Surrogate-model predictions

surrogate r2SCAN+rVV10 predicts that hexagonal cobalt(0001) on top of orthorhombic silver thiophosphate (010) (remark: this method failed a lab check: work of separation) has a separation work of 1.68 J m-2.
surrogate r2SCAN+rVV10 predicts that tetragonal tungsten disilicide (001) on top of cubic YNi2(111) has a separation work of 3.57 J m-2.
surrogate r2SCAN+rVV10 predicts that cubic HfMo2(111) on top of tetragonal V3S(101) has a separation work of 4.64 J m-2.
surrogate r2SCAN+rVV10 predicts that cubic Co2FeAl(110) on top of tetragonal bismuth oxyselenide (103) (remark: this method failed a lab check: work of separation) has a separation work of 1.62 J m-2.
surrogate r2SCAN+rVV10 gives I4/mmm MoSi2(110) on P63/mmc Zr3Al3C5(0001) a separation work of 2.82 J m-2.
surrogate r2SCAN+rVV10 predicts that orthorhombic phosphorus(010) on top of rhombohedral cadmium cyanamide (01-12) has a separation work of 0.38 J m-2.
surrogate r2SCAN+rVV10 gives orthorhombic SrNbO3(010) on top of hexagonal tungsten mononitride (10-10) a separation work of 2.78 J m-2.
surrogate r2SCAN+rVV10 gives cubic LiGa(111) on top of orthorhombic copper diselenide (010) a separation work of 1.75 J m-2.
surrogate r2SCAN+rVV10 predicts that tetragonal MgAs4(100) on top of cubic lead titanate (100) has a separation work of 0.66 J m-2.
surrogate r2SCAN+rVV10 gives TiAl-terminated Ti3AlC(001) covered by silver(111) (remark: this method has passed no lab check, and failed one on pairs that react) an ideal work of separation (W_sep) of 2.37 J m-2.
surrogate r2SCAN+rVV10 predicts that rhombohedral gallium fluoride (01-12) on top of monoclinic Al2Ge2O7(11-1) has a separation work of 0.88 J m-2.
surrogate r2SCAN+rVV10 predicts that diniobium carbide (01−12) covered by CuAu(101) (remark: this method has passed no lab check, and failed one on pairs that react) has an ideal work of separation (W_sep) of 3.07 J m-2.
surrogate r2SCAN+rVV10 predicts that P63/mmc Ti(0001) on Pa-3 MgTe2(100) (remark: this method failed a lab check: work of separation) has a separation work of 2.48 J m-2.
surrogate r2SCAN+rVV10 gives Pm-3m NbRh3(100) on P63/mmc Ti2AlC(0001) a separation work of 5.73 J m-2.
surrogate r2SCAN+rVV10 gives hexagonal ruthenium(0001) on top of hexagonal palladium silicide (0001) a separation work of 3.93 J m-2.
surrogate r2SCAN+rVV10 gives Pnma Pd3B(001) on R-3c LaAlO3(10-14) (remark: this method failed a lab check: work of separation) a separation work of 1.73 J m-2.